* Pt [Fm-3m], dilute Cu solute: ML-DFT (r2SCAN) solution enthalpy referenced to the pure solute element -0.45 eV